# Properties predicted by machine learning (not calculations)

| Compound | Symmetry | Functional | Result |
|---|---|---|---|
| Be2SnSiP4 | I-4 | ML-HSE06 | optical dielectric constant 9.0 |
| Bi2Cs3O12Ta3 | R-3m | ML-r²SCANh | optical dielectric constant 3.75 |
| Zn8GeSi7Sb4As12 | P1 | ML-r2SCAN | optical dielectric constant 12.3 |
| BiH6K3 | P21/c | ML-HSE06 | optical dielectric constant 3.09 |
| MoO48Te15 | R-3 | ML-r2SCAN | r2SCAN-calculated ε_inf 4.71 |
| Fe2TaAl | Fm-3m | ML-HSE06 | optical dielectric constant 21.2 |
| BaCu6F12Sr2 | I41/a | ML-HSE06 | optical dielectric constant 2.71 |
| Cl4NaSc | Pbcn | ML-HSE06 | optical dielectric constant 2.83 |
| Al4Ba6O15Sm2 | P2/c | ML-HSE06 | optical dielectric constant 3.40 |
| Cu4FeGaO11Rh4 | P3m1 | ML-HSE06, on the structure from r²SCAN+U | optical dielectric constant 6.83 |
| Ni2AsBO6 | Pnma | ML-r²SCAN+U and HSE06 | optical dielectric constant 3.72 |
| LiMg5NiO8Sc | P4/mmm | ML-HSE06 | optical dielectric constant 3.44 |
| CuSnSbSe3 | Fmm2 | ML-r²SCAN and r²SCAN+rVV10 | optical dielectric constant 24.4 |
| Mg4TeS3 | Pmm2 | ML-r2SCAN | r2SCAN-calculated ε_inf 4.23 |
| B8SbAs5P2 | Pm | ML-HSE06 | optical dielectric constant 9.1 |
| Au2Cs3O4 | C2 | ML-HSE06 | optical dielectric constant 3.79 |
| SrCr2F6 | C2/m | ML-HSE06 | optical dielectric constant 2.17 |
| Rb9In4As7 | P-1 | ML-HSE06, on the structure from r²SCANh | ion-clamped dielectric constant from the HSE06 hybrid functional 6.23 |
| HfK2Se3 | C2/m | ML-r²SCAN and r²SCAN+rVV10 | optical dielectric constant 5.42 |
| B2O7Ti2 | C2/m | ML-r2SCAN | r2SCAN-calculated ε_inf 5.14 |
| KO6Ra2Re | Fm-3m | ML-HSE06 | optical dielectric constant 3.90 |
| F8MnY2 | C2/m | ML-HSE06 | optical dielectric constant 2.31 |
| SrCo4NiO9 | C2/m | ML-HSE06, on the structure from r²SCAN+U | ion-clamped dielectric constant from the HSE06 hybrid functional 5.76 |
| CaF2Nb2O6Zn | P21/c | ML-HSE06 | optical dielectric constant 3.78 |
| In3GaO6 | Cmc21 | ML-HSE06 | optical dielectric constant 4.15 |
| GaIn2O6V | R3 | ML-r²SCAN+U and HSE06 | optical dielectric constant 4.34 |
| O6Sc2Te | P212121 | ML-r²SCANh | optical dielectric constant 3.84 |
| Mg3Mo7Se12O12 | P1 | ML-r²SCAN+U and HSE06 | optical dielectric constant 6.95 |
| PbNb2O3(AsO4)2 | R-3m | ML-HSE06 | optical dielectric constant 4.08 |
| Cl3I2MoTi | I-4m2 | ML-r²SCAN+U+rVV10 and HSE06 | optical dielectric constant 4.44 |
| SbOF3 | P212121 | ML-r2SCAN | optical dielectric constant 2.60 |
| Al7CoGa4O24Sc4 | P21/c | ML-HSE06 | optical dielectric constant 3.58 |